Estimates, from a fitted model

Columns: ML-estimated thermal conductivity [W/(m K)]; ML-estimated heat of formation [eV/atom]; ML-estimated highest phonon frequency [meV]; ML-estimated bulk modulus [gigapascals]; ML-estimated melting point T_m [kelvins]
Ce0.01Ho0.99VO4 = 7.7 -3.20 110 138 2100
Fe2S3 (iron(III) sulfide) = 5.1 -0.54 50.7 62 1200
ErPdSb = 2.68 -1.19 21.4 100 1800
Cd0.98Be0.02Te = 3.26 -0.49 29.8 42.2 1300
FeOSe = 4.18 -0.88 66.4 107 1300
Eu2Cr4W3O18 = 3.85 -2.59 107 165 1900
La5Se6 = 3.02 -2.25 22.6 76 2200
BaCe2EuS5 = 1.03 -2.44 37.8 59 2000
NbTe = 14.7 -0.40 28.9 96 1900
Na2O6TeZr = 3.73 -2.32 103 138 1800
ordered Ni2Sn0.75Ge0.25 = 22.0 -0.26 34.6 157 1300
AgBiS1.31Se0.69 = 0.349 -0.28 31.4 58 1000
BiCa4Fe3O10 = 3.37 -2.40 86.7 128 1600
IrO10SbZr3 = 3.23 -2.74 101 198 1900
Sr3Sn0.4Ge0.6O = 0.87 -1.63 38.5 54 1700
LaS3Sc = 1.75 -2.36 45.4 79 1800
CuNi0.41Sn1.59S4 = 0.94 -0.51 45.0 67 1000
NbO8P2Rb = 2.60 -2.63 153 26.3 1300
Bi8Pb5S17 = 0.74 -0.40 33.3 42.7 1100
Dy2Ru2O7 = 3.86 -2.50 86.5 199 2000
Ce4O12S3 = 2.62 -2.82 125 97 1600
BaBe2Bi2 = 3.86 -0.32 61.8 43.5 1300
LiLu0.11Y0.89F4 = 4.85 -4.06 59.4 82 1100
AgAsOSe = 0.69 -0.54 63.2 61 820
Ni2O = 23.9 -0.62 58.4 179 1500
As14CdRb4 = 0.71 -0.28 37.2 17.6 820
CrFe3S6 = 3.37 -0.65 51.6 64 1300
Ba5Pd2S4Se3 = 0.95 -1.79 39.4 44.1 1600
cubic O3Pd0.006Fe0.014N [Pm-3m] = 4.20 -0.08 219 13.7 310
Fe1.5Os0.5P = 5.6 -0.42 55.2 212 1600
Ca3.5Ce0.5Bi3 = 1.05 -1.00 25.3 40.4 1600
F8LaLi2Y = 3.76 -4.06 58.4 79 1200